Estimates for ideal, clean interfaces

ML-r2SCAN+rVV10 gives the Fm-3m TaN(100)/F-43m ZnSe(110) interface (remark: this method failed a lab check: work of separation) a work of interfacial separation of 0.8 J/m^2.

ML-r2SCAN+rVV10 gives the Pnma Ni2Si(001)/R-3 SbI3(10-11) interface (remark: this method failed a lab check: work of separation) a work of interfacial separation of 1.3 J/m^2.

ML-r2SCAN+rVV10 gives Fm-3m LaSe(100) on P63/mmc Ti2InN(0001) a work of interfacial separation of 1.9 J/m^2.

ML-r2SCAN+rVV10 predicts that Rh(001) on C-ended Ti3AlC(111) (antiperovskite structure) (remark: this method has passed no lab check, and failed one on pairs that react) has a work of separation (WoS) of 5.7 J/m^2.